Values estimated by a neural network for known or invented materials

crystal & symmetry & system & theory & remark & result \\
\hline
Nb$_3$Sc gate on HfSiO$_4$, with 7 interfacial O atoms per nm² & - & - & ML-r2SCAN & a learned potential made the glass; this method failed a lab check & effective work function 3.89 eV \\
CrMnP2 & Pmn21 & (010) surface & ML-r2SCAN & - & work function 4.95 eV \\
Be$_7$Cd$_{28}$Te$_{36}$Se$_5$ & F23 & evaluated at temperature T = 300 K & ML-r2SCAN & - & isotopically pure lattice thermal conductivity 1.33 W/m·K \\
C$_3$H$_4$BN$_2$Cl$_3$ & P$\bar{1}$ & - & ML-r²SCAN+rVV10 & - & m$_h$* 6.9 m_0 \\
Er$_6$Al$_2$GeS$_{14}$ & P3 & evaluated at temperature T = 300 K & ML-r2SCAN & - & isotopically pure lattice thermal conductivity 1.28 W/m·K \\
Ca2ZnF6 & P21/c & (11-1) surface & ML-r2SCAN & - & γ$_{surf}$ 0.52 J/m^2 \\
amorphous Al$_{0.49}$Se$_{0.3}$As$_{0.21}$ & - & - & ML-r²SCAN+rVV10 & a learned potential made the glass & modulus of elasticity in tension 56 GPa \\
RbSbSe$_3$ & P$\bar{1}$ & - & ML-r²SCAN+rVV10 & - & m$_h$* 1.28 m_0 \\